Estimated by a model fitted to DFT

P213 RhSi(111) on Pm-3m HfIr3(111) by ML-predicted r2SCAN+rVV10 -> work of separation 4.23 J/m2
C2/m NbAs2(20-1) deposited on P-6m2 WN(0001) by ML-predicted r2SCAN+rVV10 -> work of separation 3.76 J/m2
P6/mmm NdGa2(0001) deposited on Pnma Pd3B(010) by ML-predicted r2SCAN+rVV10 -> work of separation 3.36 J/m2
P4/nmm CuMnAs(001) deposited on Fdd2 Sr3As4(110) by ML-predicted r2SCAN+rVV10 (remark: this method failed a lab check: work of separation) -> work of separation 1.63 J/m2
Pm-3m HoHg(100) deposited on Pm-3m TmAu(100) by ML-predicted r2SCAN+rVV10 -> work of separation 3.26 J/m2
I41/amd MoB(001) deposited on I-43m Ca4Al6O13(100) by ML-predicted r2SCAN+rVV10 (remark: this method failed a lab check: work of separation) -> work of separation 1.08 J/m2
R-3m PdCoO2(01-15) deposited on R-3m Sr3V2O8(0001) by ML-predicted r2SCAN+rVV10 (remark: this method failed a lab check: work of separation) -> work of separation 1 J/m2
Pm-3m HoRh(110) on Cmme Pb2OClF(010) by ML-predicted r2SCAN+rVV10 (remark: this method failed a lab check: work of separation) -> work of separation 1.16 J/m2
P63/mmc Ho(10-10) deposited on C2/m CoGe(001) by ML-predicted r2SCAN+rVV10 -> work of separation 4.13 J/m2
Pm-3m Ti3AlC(100) deposited on P63/mmc NbSe2(0001) by ML-predicted r2SCAN+rVV10 -> work of separation 1.94 J/m2
Fm-3m CaSe(100) deposited on F-43m ZnTe(110) by ML-predicted r2SCAN+rVV10 -> work of separation 0.42 J/m2
P63/mmc Ta2GaC(0001) deposited on Fd-3m LaRu2(111) by ML-predicted r2SCAN+rVV10 -> work of separation 3.29 J/m2